Surrogate-model predictions

diamond-cubic C (Fd-3m), interstitial Ag diffusion, q=+1 | ML-predicted DFT (r2SCAN) | migration barrier 2.48 eV
zinc-blende ZnS (F-43m), interstitial Sb diffusion, q=+2 | estimated hybrid DFT (HSE06) | migration barrier 1.03 eV
Al2O3 (C2/m), Mn migration by the interstitial mechanism, θ-phase, charge +1 | ML-DFT (r2SCAN) | migration barrier 0.43 eV
polar orthorhombic HfO2 (Pca21), vacancy-mediated S diffusion on the O sublattice, q=-2 | ML-estimated hybrid DFT (HSE06) | migration barrier 3.33 eV
BAs (F-43m), Lu migration by the interstitial mechanism, zinc-blende, charge +1 | ML-predicted DFT (r2SCAN) | migration barrier 2.17 eV
monoclinic ZrO2 (P21/c), interstitial Fe diffusion, q=+1 | ML-DFT (r2SCAN) | migration barrier 2.67 eV
InP (F-43m), Cd migration by the interstitial mechanism, zinc-blende, charge 0 | surrogate DFT (r2SCAN) | migration barrier 0.84 eV
hexagonal La2O3 (P-3m1), interstitial Pd diffusion, q=+2 | ML-estimated hybrid DFT (HSE06) | migration barrier 1.49 eV
CaF2 (Fm-3m), Zr migration by the vacancy mechanism, fluorite-type, on Ca's site, paired with a vacancy of Ca, charge 0 | ML-predicted DFT (r2SCAN) | migration barrier 3.03 eV
Y2O3 (Ia-3), S migration by the interstitial mechanism, bixbyite, charge 0 | ML-predicted DFT (r2SCAN) | migration barrier 1.21 eV
wurtzite AlN (P63mc), interstitial Cr diffusion, q=+2 | estimated DFT (r2SCAN) | migration barrier 2.4 eV
wurtzite GaN (P63mc), interstitial B diffusion, q=-1 | surrogate hybrid DFT (HSE06) | migration barrier 1.74 eV
3C-SiC (F-43m), interstitial Au diffusion, q=-1 | surrogate DFT (r2SCAN) | migration barrier 1.81 eV
zircon-type HfSiO4 (I41/amd), interstitial Ar diffusion, q=0 | ML-DFT (r2SCAN) | migration barrier 0.15 eV
Si2N2O (Cmc21), As migration by the vacancy mechanism, orthorhombic, on N's site, paired with a vacancy of N, charge -1 | ML-estimated DFT (r2SCAN) | migration barrier 4.4 eV
bulk 2H-WSe2 (P63/mmc), interstitial S diffusion, q=-2 | ML-estimated DFT (r2SCAN) | migration barrier 1.41 eV
Sc2O3 (Ia-3), Ge migration by the interstitial mechanism, bixbyite, charge +4 | surrogate DFT (r2SCAN) | migration barrier 2.05 eV
fcc Ag (Fm-3m), vacancy-mediated Cr diffusion on the Ag sublattice | ML-DFT (r2SCAN) | migration barrier 0.56 eV
anatase TiO2 (I41/amd), interstitial Ge diffusion, q=+2 | ML-DFT (r2SCAN) | migration barrier 1.13 eV
rhombohedral LiTaO3 (R3c), interstitial Pt diffusion, q=+2 | surrogate hybrid DFT (HSE06) | migration barrier 2.21 eV
ordered zinc-blende InGaAs2 (P-4m2), interstitial Nb diffusion, q=+5 | ML-hybrid DFT (HSE06) | migration barrier 1.9 eV
bixbyite In2O3 (Ia-3), vacancy-mediated Re diffusion on the In sublattice, q=+1 | ML-predicted hybrid DFT (HSE06) | migration barrier 3.36 eV
zinc-blende AlAs (F-43m), interstitial Au diffusion, q=+1 | ML-DFT (r2SCAN) | migration barrier 0.49 eV
rock-salt ZrN (Fm-3m), vacancy-mediated Hf diffusion on the N sublattice | ML-predicted DFT (r2SCAN) | migration barrier 4.1 eV